Machine-learning estimates, not calculations

When diffusion of interstitial O in GaAs (gallium arsenide) (q = -2) is calculated with estimated r2SCAN, the migration barrier is 1.76 eV.

When diffusion of Si-site Zn via Si vacancies in 3C-silicon carbide (q = -2) is calculated with ML-predicted HSE06, the migration barrier is 4 eV.

We ran ML-predicted r2SCAN on diffusion of F-site As via F vacancies in fluorite-type calcium fluoride (q = +1) and found that its migration barrier is 2.09 eV.

When diffusion of interstitial Pt in rhombohedral yttrium oxyfluoride (q = 0) is calculated with estimated r2SCAN, the migration barrier is 1.58 eV.

When diffusion of interstitial Lu in corundum alumina (q = +3) is calculated with surrogate HSE06, the migration barrier is 3.97 eV.

When Co migration by the interstitial mechanism in GaSb (space group F-43m) (zinc-blende, charge 0) is calculated with estimated r2SCAN, the migration barrier is 0.25 eV.

We ran ML-predicted r2SCAN on diffusion of interstitial Cu in polar orthorhombic hafnium oxide (q = 0) and found that its migration barrier is 1.24 eV.

We ran ML-estimated HSE06 on diffusion of interstitial Hf in cuprite cuprous oxide (q = +4) and found that its migration barrier is 1.11 eV.

When diffusion of interstitial Br in Si (silicon) (q = -1) is calculated with estimated r2SCAN, the migration barrier is 1.02 eV.

When diffusion of interstitial As in orthorhombic yttrium fluoride (q = -1) is calculated with ML-HSE06, the migration barrier is 0.66 eV.

We ran ML-predicted r2SCAN on diffusion of interstitial Sb in AlN (aluminum nitride) (q = +3) and found that its migration barrier is 2.14 eV.

We ran ML-r2SCAN on diffusion of interstitial As in diamond-cubic carbon (q = +1) and found that its migration barrier is 4.52 eV.

We ran ML-predicted r2SCAN on diffusion of interstitial Sr in zircon-type ZrSiO4 (q = +2) and found that its migration barrier is 0.38 eV.

We ran estimated r2SCAN on W migration by the interstitial mechanism in ZnS (space group F-43m) (zinc-blende, charge 0) and found that its migration barrier is 1.15 eV.

We ran ML-r2SCAN on diffusion of interstitial Hf in tetragonal tin monoxide (q = +3) and found that its migration barrier is 1.21 eV.

When diffusion of interstitial Hf in wurtzite beryllium oxide (q = +2) is calculated with estimated HSE06, the migration barrier is 2.13 eV.

We ran estimated r2SCAN on diffusion of Zn-site Ge via Zn vacancies in ZnSe (zinc selenide) (q = 0) and found that its migration barrier is 1.74 eV.

We ran ML-estimated r2SCAN on diffusion of Ir-site Ga via Ir vacancies in Ir (iridium) and found that its migration barrier is 2.38 eV.